non-crystalline Ta₂O₅-doped SiO₂ (9.3 mol% Ta₂O₅) was studied in ML-DFT-HSE06 (remark: a learned potential made the glass), where its predicted E_g including tail states equals 5.60 eV.

non-crystalline Te₄₁Se₂₈Si₂₃Ge₈ was studied in ML-r²SCAN+D3 (remark: a learned potential made the glass), where its predicted electronic gap not counting tail states equals 1.43 eV.

Within ML-DFT-HSE06, non-crystalline S₃₂Se₃₁Ge₂₄Te₁₃ (remark: a learned potential made the glass) is found to have a predicted electronic gap not counting tail states of 2.33 eV.

amorphous Al57Si36Y7 oxynitride with 23% N was studied in ML-DFT-HSE06 (remark: a learned potential made the glass), where its predicted E_g including tail states equals 4.47 eV.

Within ML-DFT-HSE06, non-crystalline Ta₂O₅-SiO₂-Al₂O₃ (31.7 mol% Ta₂O₅ and 12.2 mol% Al₂O₃, balance SiO₂) (remark: a learned potential made the glass) is found to have a predicted E_g including tail states of 4.88 eV.

non-crystalline S₄₂Te₂₈Si₂₁Se₉ was studied in ML-r²SCAN+D3 (remark: a learned potential made the glass), where its predicted electronic gap not counting tail states equals 1.64 eV.

non-crystalline Ga₄₁As₂₄Sb₂₂Si₁₃ was studied in ML-DFT-HSE06 (remark: a learned potential made the glass), where its predicted electronic gap not counting tail states equals 1.69 eV.

Within ML-DFT-HSE06, non-crystalline TiO₂-MgO (39 mol% MgO, balance TiO₂) (remark: a learned potential made the glass) is found to have a predicted E_g including tail states of 4.10 eV.

Within ML-r²SCAN+D3, amorphous Ge26Sb4Se70 (remark: a learned potential made the glass) is found to have a predicted electronic gap not counting tail states of 1.74 eV.

Within ML-r²SCAN+D3, non-crystalline Te₆₃Ga₂₁Sb₈Se₈ (remark: a learned potential made the glass) is found to have a predicted electronic gap not counting tail states of 1.03 eV.

amorphous Si51Y30La19 oxynitride with 22% N was studied in ML-DFT-r2SCAN (remark: a learned potential made the glass), where its predicted E_g including tail states equals 3.52 eV.

Within ML-DFT-HSE06, non-crystalline Si₅₄S₃₂Ga₁₄ (remark: a learned potential made the glass) is found to have a predicted electronic gap not counting tail states of 2.14 eV.

non-crystalline Si₀.₉₃Al₀.₀₇O₁.₄N₀.₃₇ was studied in ML-DFT-r2SCAN (remark: a learned potential made the glass), where its predicted E_g including tail states equals 4.05 eV.

Within ML-DFT-r2SCAN, amorphous Sc57Si39Ti4 oxide (remark: a learned potential made the glass) is found to have a predicted E_g including tail states of 3.78 eV.

amorphous Ga59La41 oxynitride with 20% N was studied in ML-DFT-HSE06 (remark: a learned potential made the glass), where its predicted E_g including tail states equals 3.70 eV.

non-crystalline Te₅₈Ge₂₈Ga₈Si₆ was studied in ML-r²SCAN+D3 (remark: a learned potential made the glass), where its predicted electronic gap not counting tail states equals 1.03 eV.